Surrogate-model predictions

[estimated r2SCAN+rVV10] Ru7B3(10-10) (P63mc)/barium hexafluorogermanate (10-10) (R-3m) interface (remark: this method failed a lab check: work of separation): work of separation = 0.5 J m-2
[estimated r2SCAN+rVV10] BaNbO3(111) (Pm-3m)/SrTl(111) (Pm-3m) interface: work of separation = 2 J m-2
[estimated r2SCAN+rVV10] TiRu(100) (Pm-3m)/gallium(III) selenide (010) (Cc) interface (remark: this method failed a lab check: work of separation): work of separation = 2.4 J m-2
[estimated r2SCAN+rVV10] CuAl(11-2) (C2/m)/Sr3SnO(110) (Pm-3m) interface: work of separation = 1.3 J m-2
[estimated r2SCAN+rVV10] sodium(110) on top of zircon-type yttrium orthovanadate (100) (remark: this method failed a lab check: a work of adhesion's change between two substrates): work of separation = 0.8 J m-2
[estimated r2SCAN+rVV10] iridium oxide (100) (P42/mnm)/tin(100) (I41/amd) interface: work of separation = 2.2 J m-2
[estimated r2SCAN+rVV10] antimony(01-15) (R-3m)/dysprosium dihydride (111) (Fm-3m) interface: work of separation = 1 J m-2
[estimated r2SCAN+rVV10] tantalum digermanide (0001) (P6222)/ruthenium diphosphide (010) (Pnnm) interface (remark: this method failed a lab check: work of separation): work of separation = 2.5 J m-2
[estimated r2SCAN+rVV10] ZrIr3(100) (Pm-3m)/YPt2(110) (Fd-3m) interface: work of separation = 3.8 J m-2
[estimated r2SCAN+rVV10] Hf3Te2(001) (I4/mmm)/4H silicon carbide (10-10) interface (remark: this method failed a lab check: work of separation): work of separation = 0.5 J m-2
[estimated r2SCAN+rVV10] TiW(110) (Fd-3m) [bcc (110)]/niobium(110) (Im-3m) interface: work of separation = 5.4 J m-2
[estimated r2SCAN+rVV10] CaPdF6(01-12) (R-3)/calcium metaniobate (100) (Pbcn) interface: work of separation = 0.9 J m-2
[estimated r2SCAN+rVV10] Ti2InN(0001) (P63/mmc)/rhodium(111) (Fm-3m) interface: work of separation = 6.1 J m-2
[estimated r2SCAN+rVV10] lanthanum dihydride (111) (Fm-3m)/YPt3(100) (Pm-3m) interface: work of separation = 3.5 J m-2
[estimated r2SCAN+rVV10] P6/mmm NbAu2(10-10) on P213 RhSi(100): work of separation = 4 J m-2
[estimated r2SCAN+rVV10] aluminum nitride (11-20) (P63mc)/magnesium bismuthate (101) (P42/mnm) interface: work of separation = 3.1 J m-2
[estimated r2SCAN+rVV10] trinickel diselenide (01-12) (R32)/Sr2SnS4(010) (Ama2) interface (remark: this method failed a lab check: work of separation): work of separation = 0.8 J m-2
[estimated r2SCAN+rVV10] LaZn5(10-10) (P6/mmm)/nickel monoboride (010) (Cmcm) interface: work of separation = 2.9 J m-2
[estimated r2SCAN+rVV10] cobalt disilicide (110) (Fm-3m)/LaCd(100) (Pm-3m) interface: work of separation = 3.1 J m-2
[estimated r2SCAN+rVV10] Nb3Pt(100) (Pm-3n)/calcium(110) (Fm-3m) interface: work of separation = 2.3 J m-2
[estimated r2SCAN+rVV10] Pnma Nb2C(011) on P4/mmm FeNi(001): work of separation = 3.7 J m-2
[estimated r2SCAN+rVV10] discandium carbide (0001) (P-3m1)/potassium manganese fluoride (111) (Pm-3m) interface (remark: this method failed a lab check: work of separation): work of separation = 2.8 J m-2
[estimated r2SCAN+rVV10] niobium(110) (Im-3m)/tricalcium tungstate (001) (P21/c) interface (remark: this method failed a lab check: work of separation): work of separation = 2 J m-2
[estimated r2SCAN+rVV10] I4/mmm In(101) on Fd-3m YNi2(110): work of separation = 2.7 J m-2
[estimated r2SCAN+rVV10] niobium phosphide (103) (I41md)/zirconium silicon sulfide (001) (P4/nmm) interface: work of separation = 0.5 J m-2
[estimated r2SCAN+rVV10] PdCoO2(01-12) (R-3m)/FeAl6(100) (Cmcm) interface: work of separation = 2.8 J m-2
[estimated r2SCAN+rVV10] molybdenum disulfide (0001) (P63/mmc)/Rb2PtS2(011) (Immm) interface: work of separation = 0.4 J m-2
[estimated r2SCAN+rVV10] Pd3S(001) (Cmcm)/cesium tellurium chloride (110) (Fm-3m) interface (remark: this method failed a lab check: work of separation): work of separation = 0.4 J m-2
[estimated r2SCAN+rVV10] Nb4O5(100) (P42/nmc)/rhodium(110) (Fm-3m) interface: work of separation = 4.4 J m-2
[estimated r2SCAN+rVV10] lanthanum oxyfluoride (100) (P4/nmm)/gallium oxide (100) (C2/m) interface: work of separation = 1.1 J m-2
[estimated r2SCAN+rVV10] YbHg(111) (Pm-3m)/lanthanum aluminate (10-11) (R-3c) interface (remark: this method failed a lab check: work of separation): work of separation = 1.4 J m-2
[estimated r2SCAN+rVV10] molybdenum dioxide (001) (P42/mnm)/indium niobate (110) (P2/c) interface (remark: this method failed a lab check: work of separation): work of separation = 1.7 J m-2